# A fitted model's guesses for real and hypothetical materials (not calculations)

According to ML-RPBE, the (0001) surface of Co3Mn2BeGe3 in P63/mmc has a sulfur adsorption energy calculated with the RPBE functional of -1.35 eV. At the ML-RPBE level, a (0001)-oriented surface of As5CS3Sc8 in R-3m, rhombohedral shows a sulfur adsorption energy calculated with the RPBE functional of -0.44 eV. According to an ML model of the study of adsorption in HSE06+D4 (starting from r2SCAN's structures), a (010)-oriented surface of Nb2P2Ti in C2/m, monoclinic has an O adsorption energy (HSE06+D4) of -2.47 eV. At the ML-RPBE level, a (001)-oriented surface of InSbSiSn in P4/nmm, tetragonal shows a hydrogen adsorption energy calculated with the RPBE functional of 0.39 eV. According to ML-RPBE, a (010)-oriented surface of AuIn5Y6 in Cmmm, orthorhombic has a hydrogen adsorption energy calculated with the RPBE functional of -0.49 eV. At the ML model of the study of adsorption in HSE06 (starting from r2SCAN+rVV10's structures) level, a (100)-oriented surface of BiIO12Zn6 in Pa-3, cubic shows an adsorption energy E_ads of O at the HSE06 level of 3.35 eV. According to ML-RPBE, a (010)-oriented surface of Co2Pt3 in Immm, orthorhombic has a hydrogen adsorption energy calculated with the RPBE functional of -0.34 eV. According to ML-RPBE, a (310)-oriented surface of Ba5Mg24 in I-43m, cubic has a ΔE_OH* (RPBE) of -1.90 eV. According to ML-RPBE, the (101) surface of YAg2TeSe2 in Imm2 has an oxygen adsorption energy calculated with the RPBE functional of 0.97 eV. According to ML-RPBE, a (210)-oriented surface of GaO6Ti3 in Pna21, orthorhombic has a hydrogen adsorption energy calculated with the RPBE functional of -0.06 eV. At the ML model of the study of adsorption in HSE06+D4 (starting from r2SCAN's structures) level, a (112)-oriented surface of C2Mn2Rh3RuSc2 in Immm, orthorhombic shows an E_ads of CO (HSE06+D4) of -2.51 eV. According to ML-RPBE, the (100) surface of Bi2Cu2InO4Te2 in I4/mmm has a ΔE_OOH* (RPBE) of 3.64 eV. At the ML-DFT-r2SCAN level, the (10-11) surface of CdW6Se8 in R-3 shows an E_ads of OH (r2SCAN) of -0.21 eV. At the ML model of the study of adsorption in HSE06 (starting from r2SCAN's structures) level, a (0001)-oriented surface of Ir3LaMn2 in P6/mmm, hexagonal shows a HSE06 adsorption energy of CO of -2.61 eV. According to an ML model of the study of adsorption in HSE06 (starting from r2SCAN's structures), a (01-11)-oriented surface of BIn5Si6Zr12 in P-3m1, trigonal has an adsorption energy E_ads of H at the HSE06 level of -1.12 eV. According to ML-RPBE, the (10-17) surface of SmTh3N4 in R-3m has a ΔE_OH* (RPBE) of -2.11 eV. According to an ML model of the study of adsorption in HSE06+D4 (starting from r2SCAN+rVV10's structures), a (110)-oriented surface of Ga2In9Sn in P4/mmm, tetragonal has an E_ads of CO (HSE06+D4) of -0.17 eV. At the ML-RPBE level, a (0001)-oriented surface of N2TeZr2 in P63/mmc, hexagonal shows a nitrogen adsorption energy calculated with the RPBE functional of 1.32 eV. At the ML-DFT-r2SCAN level, a (001)-oriented surface of AgAu4Pt3 in P4/mmm, tetragonal shows an E_ads of OOH (r2SCAN) of 4.16 eV. According to ML-BEEF-vdW, on RPBE's structures, a (100)-oriented surface of B3C2Hf4 in Cmcm, orthorhombic has an E_ads(H) from BEEF-vdW of -1.09 eV. At the ML-RPBE level, the (012) surface of Au3Bi2Sb in Cmcm shows an oxygen adsorption energy calculated with the RPBE functional of 1.27 eV. At the ML-RPBE level, a (10-14)-oriented surface of NiP2W in P63/mmc, hexagonal shows an oxygen adsorption energy calculated with the RPBE functional of -0.68 eV. According to an ML model of the study of adsorption in HSE06+D4 (starting from r2SCAN's structures), a (103)-oriented surface of Au2Co5Sr in Immm, orthorhombic has a N adsorption energy (HSE06+D4) of -0.37 eV. According to ML-DFT-r2SCAN, a (110)-oriented surface of Co4Hf3Sc in Pmmm, orthorhombic has an E_ads of OH (r2SCAN) of -2.26 eV. According to ML-RPBE, a (110)-oriented surface of CoIn2Nd in Fm-3m, cubic has a ΔE_CO* (RPBE) of -1.59 eV. According to ML-DFT-r2SCAN, a (001)-oriented surface of Ba15C5Hg6Ta3 in P-4m2, tetragonal has a H adsorption energy (r2SCAN) of -0.63 eV. According to an ML model of the study of adsorption in HSE06+D4 (starting from r2SCAN+rVV10's structures), a (1-20)-oriented surface of Cs6K3NiPb3Si7 in P-1, triclinic has a S adsorption energy (HSE06+D4) of -1.94 eV. At the ML-RPBE level, the (001) surface of CeMnGa in I4/mmm shows a hydrogen adsorption energy calculated with the RPBE functional of -0.13 eV. According to an ML model of the study of adsorption in HSE06+D4 (starting from r2SCAN's structures), a (001)-oriented surface of B6Ni8O7Sc5 in I4/mmm, tetragonal has a H adsorption energy (HSE06+D4) of -0.10 eV. According to ML-DFT-r2SCAN, a (114)-oriented surface of Bi2Ce3S in Immm, orthorhombic has a H adsorption energy (r2SCAN) of -0.34 eV. At the ML model of the study of adsorption in HSE06 (starting from r2SCAN's structures) level, a (100)-oriented surface of AgLaMo2O8 in I-4, tetragonal shows an adsorption energy E_ads of N at the HSE06 level of 2.63 eV. According to ML-RPBE, a (02-21)-oriented surface of CaPd4TaW3Y in R3m, rhombohedral has a nitrogen adsorption energy calculated with the RPBE functional of -1.82 eV.